Within ML-r²SCAN, GaTa in contact with a-Al2O3 (remark: a learned potential made the glass; this method failed a lab check) is found to have an effective work function of 4.14 eV. Within ML-r²SCAN, crystalline Ti3MoC4 in contact with a-HfO2 (remark: a learned potential made the glass; this method failed a lab check) is found to have an effective work function of 4.34 eV. AgSi in contact with a-ZrO2 was studied in ML-r²SCAN (remark: a learned potential made the glass; this method failed a lab check), where its effective work function equals 4.00 eV. Within ML-r²SCAN, Pd3Bi in contact with a-HfO2 (remark: a learned potential made the glass; this method failed a lab check) is found to have an effective work function of 4.51 eV. FeSi3 on amorphous ZrO2 was studied in ML-r²SCAN (remark: a learned potential made the glass; this method failed a lab check), where its effective work function equals 3.93 eV. Within ML-r²SCAN, largely disordered Ba3Ir on amorphous HfO2 (remark: a learned potential made the glass; this method failed a lab check) is found to have an effective work function of 3.25 eV. Within ML-r²SCAN, Nb3Ir in contact with a-Al2O3 (remark: a learned potential made the glass; this method failed a lab check) is found to have an effective work function of 3.94 eV. Within ML-r²SCAN, crystalline Ag3Mo in contact with a-Al2O3, interfacial oxygen 7 nm⁻² (remark: a learned potential made the glass; this method failed a lab check) is found to have an effective work function of 5.71 eV.